At the ML-r2SCAN level, Ru2Cu6Ga [C2/m] shows a volume-normalised absorption cross-section of a small spherical particle in water over 700–1350 nm of 4.0 μm²/μm³. According to ML-r2SCAN, V2NiMn3 [P4/mmm] has a volume-normalised absorption cross-section of a small spherical particle in water over 700–1350 nm of 5.4 μm²/μm³. According to ML-r2SCAN, Hf7ZrTi4Rh12 [Cmmm] has a volume-normalised absorption cross-section of a small spherical particle in water over 700–1350 nm of 6.3 μm²/μm³. At the ML-r2SCAN level, ScCuGe [I41md] shows a volume-normalised absorption cross-section of a small spherical particle in water over 700–1350 nm of 5.5 μm²/μm³. According to ML-r2SCAN, Sc5AlIn3Ga2 [I4_1/amd] has a volume-normalised absorption cross-section of a small spherical particle in water over 700–1350 nm of 5.1 μm²/μm³. According to ML-r2SCAN, Ti4SbN2 [R-3m] has a volume-normalised absorption cross-section of a small spherical particle in water over 700–1350 nm of 4.4 μm²/μm³. At the ML-r2SCAN level, Sc3In6CoPt2 [Cmcm] shows a volume-normalised absorption cross-section of a small spherical particle in water over 700–1350 nm of 4.6 μm²/μm³. At the ML-r2SCAN+rVV10 level, Dy3YSc8As9P3 [I4mm] shows a volume-normalised absorption cross-section of a small spherical particle in water over 700–1350 nm of 3.7 μm²/μm³. At the ML-r2SCAN+rVV10 level, AcGe2As [Pmmn] shows a volume-normalised absorption cross-section of a small spherical particle in water over 700–1350 nm of 5.7 μm²/μm³. At the ML-r2SCAN level, Mg3PdRh4Au10 [F-43m] shows a volume-normalised absorption cross-section of a small spherical particle in water over 700–1350 nm of 4.8 μm²/μm³. At the ML-r2SCAN+rVV10 level, Ba4SbAs2 [I-42d] shows a volume-normalised absorption cross-section of a small spherical particle in water over 700–1350 nm of 6.3 μm²/μm³. According to ML-r2SCAN, La6RhZn2 [P-62m] has a volume-normalised absorption cross-section of a small spherical particle in water over 700–1350 nm of 3.7 μm²/μm³. According to ML-r2SCAN, MgCo3B2 [P6/mmm] has a volume-normalised absorption cross-section of a small spherical particle in water over 700–1350 nm of 5.8 μm²/μm³. According to ML-r2SCAN, Sc8Nb8B9C3 [I4/mmm] has a volume-normalised absorption cross-section of a small spherical particle in water over 700–1350 nm of 5.6 μm²/μm³. At the ML-r2SCAN level, PuI2Pd [R-3m] shows a volume-normalised absorption cross-section of a small spherical particle in water over 700–1350 nm of 4.3 μm²/μm³. According to ML-r2SCAN, ordered CaAl3.5Ga0.5Cu6 [Pm] has a volume-normalised absorption cross-section of a small spherical particle in water over 700–1350 nm of 3.8 μm²/μm³. At the ML-r2SCAN level, MgCuBN [P4/nmm] shows a volume-normalised absorption cross-section of a small spherical particle in water over 700–1350 nm of 9 μm²/μm³. According to ML-r2SCAN, LaMgNi2 [Amm2] has a volume-normalised absorption cross-section of a small spherical particle in water over 700–1350 nm of 5.0 μm²/μm³. At the ML-r2SCAN level, Nb2N (diniobium nitride) [Fd-3m] shows a volume-normalised absorption cross-section of a small spherical particle in water over 700–1350 nm of 4.2 μm²/μm³. According to ML-r2SCAN, Mg4Zn9SiPd7 [I4/mmm] has a volume-normalised absorption cross-section of a small spherical particle in water over 700–1350 nm of 3.3 μm²/μm³. According to ML-r2SCAN, La8ZnSi2 [C2/m] has a volume-normalised absorption cross-section of a small spherical particle in water over 700–1350 nm of 4.2 μm²/μm³. According to ML-r2SCAN, Hf2Co3CuIn2 [P3m1] has a volume-normalised absorption cross-section of a small spherical particle in water over 700–1350 nm of 5.5 μm²/μm³. According to ML-r2SCAN, CeSiSn [C2/m] has a volume-normalised absorption cross-section of a small spherical particle in water over 700–1350 nm of 4.9 μm²/μm³. According to ML-r2SCAN, Sc6Ni5 [Ibam] has a volume-normalised absorption cross-section of a small spherical particle in water over 700–1350 nm of 7.6 μm²/μm³. According to ML-r2SCAN, UNiHgPt7 [P4/mmm] has a volume-normalised absorption cross-section of a small spherical particle in water over 700–1350 nm of 3.5 μm²/μm³. According to ML-r2SCAN, Y5Zn11 [Immm] has a volume-normalised absorption cross-section of a small spherical particle in water over 700–1350 nm of 4.9 μm²/μm³. At the ML-r2SCAN level, RhGa2 [Pnma] shows a volume-normalised absorption cross-section of a small spherical particle in water over 700–1350 nm of 5.1 μm²/μm³. At the ML-r2SCAN level, Sc6Co2Rh [Immm] shows a volume-normalised absorption cross-section of a small spherical particle in water over 700–1350 nm of 4.5 μm²/μm³. According to ML-r2SCAN, PtRh5Al2 [Pbam] has a volume-normalised absorption cross-section of a small spherical particle in water over 700–1350 nm of 3.0 μm²/μm³. At the ML-r2SCAN+rVV10 level, Rb2ScHgCl2 [P31m] shows a volume-normalised absorption cross-section of a small spherical particle in water over 700–1350 nm of 10 μm²/μm³. At the ML-r2SCAN level, Li4MoCu3 [R-3m] shows a volume-normalised absorption cross-section of a small spherical particle in water over 700–1350 nm of 4.1 μm²/μm³. According to ML-r2SCAN, Mg4Zr8Ir3 [P31m] has a volume-normalised absorption cross-section of a small spherical particle in water over 700–1350 nm of 4.9 μm²/μm³.